1. interface of Sr0.5Pb0.5ZrO3 with BaZr0.5Sn0.5O3, coherently strained to (001)-oriented PbSnO3: an ML model of a dielectric-dependent hybrid+SOC (remark: this method failed a lab check) hole barrier from the first layer into the second 1.34 eV
2. a-Ta0.5Si0.39Ti0.11OxNy (N/(N+O) = 0.09): ML-DFT-r2SCAN (remark: a learned potential made the glass) static dielectric constant 11.8
3. amorphous Hf34La31Si20Se15 oxide: ML-r2SCAN with HSE06's shift (remark: a learned potential made the glass; this method failed a lab check) estimated Tauc gap 5.01 eV
4. a-Ca0.67Zr0.3Ge0.03O1.33: ML-r2SCAN+rVV10 (remark: a learned potential made the glass) Young's modulus 86 GPa
5. C3Sc4Sn3V2 (20-1) (C2/c, No. 15): ML-DFT-r2SCAN work function 3.98 eV
6. Ag3Cs21In16N24 (P6_3/mmc, No. 194): ML-r2SCAN+rVV10 estimated band gap 0.81 eV
7. As2Cr2Sr (P-3m1, No. 164): ML-DFT-r2SCAN energy of formation -0.71 eV/atom
8. yttrium tetraboride (P4/mbm, No. 127): ML-DFT-r2SCAN phonon-limited resistivity at 300 K 17.4 μΩ cm
9. LaGaO3 (110)/GaAs (110) stack: ML-r2SCAN+rVV10 with HSE06 band edges valence offset (film less substrate) -3.52 eV
10. TiCu/ZnO (000-1) metal-semiconductor junction: ML-r2SCAN with HSE06 band edges (remark: this method failed a lab check) electron barrier -0.02 eV
11. a-Ge18P38Se44: ML-r2SCAN+rVV10 (remark: a learned potential made the glass) Young's modulus 20.9 GPa
12. Ag6Ga24In2Sn (Pmm2, No. 25): ML-DFT-r2SCAN plasma frequency 5.67 eV
13. interface of Al0.875Ga0.125Sb with In0.5625Ga0.4375As0.5Sb0.5, coherently strained to (001)-oriented Zn0.5Cd0.3125Mg0.1875Te: ML-HSE06+SOC (remark: this method failed a lab check) electron barrier from the first layer into the second -1.09 eV
14. PtS2 (0001)/LuVO4 (100) stack: ML-r2SCAN+rVV10 with HSE06 band edges valence offset (film less substrate) 2.76 eV
15. Be15Bi4O28PbSr3V (R3, No. 146): ML-DFT-HSE06 estimated band gap 2.67 eV
16. AgKO12Te2V2 (Cc, No. 9): ML-DFT-HSE06 electronic permittivity 4.23
17. AlCuPt2 (213) (I4/mmm, No. 139): ML-r2SCAN+rVV10 surface energy 2.28 J/m2
18. MgSO4·H2O (C2/c), N on O's site: ML-DFT-HSE06 (remark: further charges may be stable) transition level above valence band (0/-1) 2.58 eV
19. Tl2O (0001) with a Pt2Si (101) overlayer: ML-r2SCAN+rVV10 (remark: this method failed a lab check) work of separation 1.09 J/m²
20. Ti3V on top of amorphous ZrO2: ML-DFT-r2SCAN (remark: a learned potential made the glass) unrelaxed work of separation 4.65 J/m²
21. N6ScTa3 (P6_322, No. 182): ML-DFT-HSE06 electronic permittivity 9.7
22. ScS2 (C2/m), (001) surface, from the bulk band edges: ML-r2SCAN+rVV10 ionization energy 5.92 eV
23. CrO8V3 (Cc, No. 9): ML-DFT-HSE06 electronic permittivity 5.77
24. monolayer α-In2Se3 (octahedral In down) on V(110): ML-r2SCAN+rVV10 with HSE06 band edges (remark: this method failed a lab check) electron barrier 0.38 eV